Estimated by a model fitted to DFT

- c-In2O3, nearest-neighbour configuration of one Fe atom in place of a host In atom and the Nb_In substitutional defect: surrogate HSE06 energy lowering upon pairing, Fe_In(-1) + Nb_In(+2) → Fe_In–Nb_In(+1) 1.01 eV
- tetragonal SrTiO3 (space group I4/mcm), Hf on the Ti sublattice as a nearest neighbour of substitutional Sn on the Ti site: surrogate HSE06 binding energy (positive if they attract) (Hf_Ti(0) + Sn_Ti(0) → Hf_Ti–Sn_Ti(0)) -0.17 eV
- HfZrO4 (space group Pc), Al on Hf's site next to a vacancy of Zr, an ordered alloy: estimated HSE06 binding energy, neutral complex from neutral partners 1.06 eV
- zinc-blende GaAs, C_As + V_As complex in the 0 charge state: surrogate r2SCAN migration barrier 2.62 eV
- wurtzite AlN, Y_Al-Co_i complex: ML-HSE06 binding energy (positive if they attract) (between neutral defects) 0.47 eV
- α-Al2O3 (space group R-3c), one C atom in place of a host O atom adjacent to substitutional Na on the Al site: ML-HSE06 pair binding energy (C_O(0) + Na_Al(-2) → C_O–Na_Al(-2)) 0.24 eV
- α-quartz SiO2, Cu interstitial and the H interstitial side by side: ML-HSE06 energy lowering upon pairing, Cu_i(-1) + H_i(-1) → Cu_i–H_i(-2) -0.35 eV
- 4H-SiC (space group P63mc), Au on the Si site next to a N atom occupying a C site: surrogate HSE06 (remark: shallow levels aren't counted) E(0/-1) − E_VBM 1.34 eV
- zinc-blende CdTe (space group F-43m), Ga_Cd substitution next to a lithium interstitial: ML-HSE06 binding energy (positive if they attract) (Fermi level at the conduction band's bottom) -0.32 eV
- diamond, complex of an extra, interstitial Cl atom and a H interstitial: ML-estimated HSE06 fixed-charge binding energy (q = -1) 1.86 eV
- β-Si3N4 (space group P63/m), 1NN complex of a vacancy on the Si sublattice with one Sc atom in place of a host Si atom: ML-estimated HSE06 binding energy in the neutral charge state 1.75 eV
- YF3 (space group Pnma), Br migration by the interstitial mechanism, orthorhombic, charge +1: surrogate HSE06 rate-limiting migration barrier 0.87 eV
- rhombohedral perovskite LaAlO3, complex of a Sc atom occupying an Al site and an extra, interstitial Cu atom: ML-predicted HSE06 binding energy associated with Sc_Al(0) + Cu_i(+1) → Sc_Al–Cu_i(+1) 0.2 eV
- WSe2 (space group P63/mmc), Be interstitial in charge state 0, bulk 2H: surrogate r2SCAN migration enthalpy 1.07 eV
- silicon, P on the Si sublattice next to interstitial Cr: ML-HSE06 (remark: shallow levels aren't counted) transition level below conduction band (+2/+1) 0.57 eV
- ZrO2 (space group P42/nmc), O-site S with an adjacent O vacancy [-2], tetragonal: ML-estimated r2SCAN migration barrier 3.01 eV